Surrogate-model predictions for known or invented materials.

At the ML-r2SCAN level, Ga2Si2O7 [C2/c] (remark: without LO-TO splitting) shows a top zone-centre optical mode of 1127 cm⁻¹.
According to ML-r2SCAN, Sn3Ge5S12 [P21] (remark: without LO-TO splitting) has a top zone-centre optical mode of 419 cm⁻¹.
According to ML-r2SCAN0, B8Cl3F21 [I41/a] (remark: without LO-TO splitting) has a top zone-centre optical mode of 1475 cm⁻¹.
At the ML-r2SCAN level, W3Nb2HfMgRb2O18 [P3] (remark: without LO-TO splitting) shows a top zone-centre optical mode of 969 cm⁻¹.
At the ML-r2SCAN+rVV10 level, Li2InSbF10 [P21/c] (remark: without LO-TO splitting) shows a top zone-centre optical mode of 697 cm⁻¹.
According to ML-r2SCAN, ZnNaSb [P63mc] (remark: without LO-TO splitting) has a top zone-centre optical mode of 201 cm⁻¹.
According to ML-r2SCAN+rVV10, Lu2O2Se [I4/mmm] (remark: without LO-TO splitting) has a top zone-centre optical mode of 570 cm⁻¹.
At the ML-r2SCAN level, ZnTa4B [R3m] (remark: without LO-TO splitting) shows a top zone-centre optical mode of 592 cm⁻¹.
At the ML-r2SCANh level, In2Te3O12 [Pbcn] (remark: without LO-TO splitting) shows a top zone-centre optical mode of 903 cm⁻¹.
At the ML-r2SCAN level, Sr2SbF [R-3m] (remark: without LO-TO splitting) shows a top zone-centre optical mode of 235 cm⁻¹.
At the ML-r2SCAN+rVV10 level, GdKTe2 [R-3m] (remark: without LO-TO splitting) shows a top zone-centre optical mode of 150 cm⁻¹.
According to ML-PBEsol+U, GaMnTeO6 [Fddd] (remark: without LO-TO splitting) has a top zone-centre optical mode of 758 cm⁻¹.
According to ML-r2SCAN+U, Ni2CoMoO6 [P2/c] (remark: without LO-TO splitting) has a top zone-centre optical mode of 775 cm⁻¹.
At the ML-r2SCAN+U level, Co3O5Ni [Pbam] (remark: without LO-TO splitting) shows a top zone-centre optical mode of 699 cm⁻¹.
According to ML-r2SCAN, ordered Ba0.875Sr0.125Ta4O11 [P312] (remark: without LO-TO splitting) has a top zone-centre optical mode of 932 cm⁻¹.
At the ML-r2SCANh level, LiSr2AlIr4N8 [P-1] (remark: without LO-TO splitting) shows a top zone-centre optical mode of 1015 cm⁻¹.